- InAs0.75P0.25/Al0.6875Ga0.3125As0.25Sb0.75 on AlAs0.875Sb0.125(001): ML-HSE06 with spin–orbit coupling estimated energy gap of Al0.6875Ga0.3125As0.25Sb0.75 0.97 eV
- Al0.875Ga0.125As0.9375P0.0625/AlAs0.3125P0.6875 heterojunction, coherently strained to (001)-oriented GaAs: ML-HSE06 with spin–orbit coupling estimated energy gap of AlAs0.3125P0.6875 1.87 eV
- InP0.6875Sb0.3125/In0.25Al0.75P0.4375Sb0.5625 heterojunction, coherently strained to (001)-oriented In0.1875Al0.8125P: ML-HSE06 with spin–orbit coupling estimated energy gap of In0.25Al0.75P0.4375Sb0.5625 0.84 eV
- ZnS0.1875Te0.8125/In0.25Al0.75As0.5625Sb0.4375 heterojunction, coherently strained to (001)-oriented In0.125Al0.875Sb: ML-HSE06 with spin–orbit coupling estimated energy gap of In0.25Al0.75As0.5625Sb0.4375 1.14 eV
- In0.1875Al0.1875Ga0.625As/In0.375Al0.625As0.5P0.5 on GaAs(001): ML-HSE06 with spin–orbit coupling estimated energy gap of In0.375Al0.625As0.5P0.5 1.96 eV
- In0.4375Al0.5625As0.375Sb0.625/GaSb on InP(001): ML-HSE06 with spin–orbit coupling estimated energy gap of GaSb 0.67 eV
- Zn0.375Mg0.625S/Ge heterojunction, coherently strained to (001)-oriented In0.375Al0.625As: ML-HSE06 with spin–orbit coupling estimated energy gap of Ge 0.462 eV
- MgS0.25Se0.75/In0.5Ga0.5P heterojunction, coherently strained to (110)-oriented In0.9375Ga0.0625P: ML-HSE06 with spin–orbit coupling estimated energy gap of In0.5Ga0.5P 1.30 eV
- In0.8125Ga0.1875As/Cd0.1875Mg0.8125S0.4375Se0.5625 heterojunction, coherently strained to (001)-oriented CdSe: ML-HSE06 with spin–orbit coupling estimated energy gap of Cd0.1875Mg0.8125S0.4375Se0.5625 2.98 eV
- CdS0.5Se0.5/InAs on CdSe0.6875Te0.3125(110): ML-HSE06 with spin–orbit coupling estimated energy gap of InAs 0.185 eV
- GaAs/GaAs0.625P0.375 heterojunction, coherently strained to (001)-oriented In0.125Ga0.875P: ML-HSE06 with spin–orbit coupling estimated energy gap of GaAs0.625P0.375 1.85 eV
- Al0.0625Ga0.9375Sb/Hg0.5Cd0.5Te heterojunction, coherently strained to (110)-oriented GaSb: ML-HSE06 with spin–orbit coupling estimated energy gap of Hg0.5Cd0.5Te 0.400 eV
- InP0.8125Sb0.1875/InAs heterojunction, coherently strained to (001)-oriented InP: ML-HSE06 with spin–orbit coupling estimated energy gap of InAs 0.337 eV
- Ge0.875Sn0.125/GaAs0.625P0.1875Sb0.1875 on Si0.25Ge0.75(001): ML-HSE06 with spin–orbit coupling estimated energy gap of GaAs0.625P0.1875Sb0.1875 1.17 eV
- GaAs0.4375P0.5625/In0.1875Ga0.8125As heterojunction, coherently strained to (001)-oriented GaAs: ML-HSE06 with spin–orbit coupling estimated energy gap of In0.1875Ga0.8125As 1.03 eV
- In0.375Al0.125Ga0.5As0.375Sb0.625/Al0.375Ga0.625As0.625Sb0.375 heterojunction, coherently strained to (001)-oriented InAs: ML-HSE06 with spin–orbit coupling estimated energy gap of Al0.375Ga0.625As0.625Sb0.375 0.69 eV